{"compound": "amorphous Mg-Ti-O-N (cation ratio Mg:Ti = 98:2, N/(N+O) = 0.12)", "method": "ML-r2SCAN meta-GGA", "remark": "a learned potential made the glass", "predicted bandgap energy with band tails included [eV]": 2.5}